Estimates for ideal, clean interfaces

B1 ErAs (100)/cubic HfPdSn (100) interface / surrogate r2SCAN+rVV10 (remark: this method failed a lab check: work of separation) / ideal work of separation: 1.62 J/m2
Nb (110)–BN (110) (zinc blende type) interface / surrogate r2SCAN+rVV10 (remark: this method failed its lab check) / ideal work of separation: 2.74 J/m2
body-centered cubic Mo (111)/B2 SmRh (111) interface / surrogate r2SCAN+rVV10 / ideal work of separation: 4.07 J/m2
delafossite PtCoO2 (0001)/cubic Rb2O (110) interface / surrogate r2SCAN+rVV10 (remark: this method failed a lab check: work of separation) / ideal work of separation: 1.78 J/m2
orthorhombic GeS (100)/orthorhombic Bi2TeO6 (110) interface / surrogate r2SCAN+rVV10 / ideal work of separation: 0.7 J/m2
body-centered cubic Li (110)/trigonal CaMg2N2 (0001) interface / surrogate r2SCAN+rVV10 (remark: this method failed a lab check: work of separation) / ideal work of separation: 0.74 J/m2
hexagonal TiSe (10-10)/body-centered cubic Nb (100) interface / surrogate r2SCAN+rVV10 / ideal work of separation: 2.78 J/m2
tetragonal Nb4N5 (001)/orthorhombic CaSO4 (010) interface / surrogate r2SCAN+rVV10 (remark: this method failed a lab check: work of separation) / ideal work of separation: 0.95 J/m2
Fm-3m Co2FeAl(111) on R-3m Pt2Te3(0001) / surrogate r2SCAN+rVV10 / ideal work of separation: 2.35 J/m2
rhombohedral GeTe (11-20)/tetragonal Cu2ZnSiTe4 (110) interface / surrogate r2SCAN+rVV10 / ideal work of separation: 0.63 J/m2
tetragonal WSi2 (001)/orthorhombic KO (010) interface / surrogate r2SCAN+rVV10 (remark: this method failed a lab check: work of separation) / ideal work of separation: 2.23 J/m2
P4/mmm NbIr(110) on Pm-3m ScAl3(110) / surrogate r2SCAN+rVV10 / ideal work of separation: 4.12 J/m2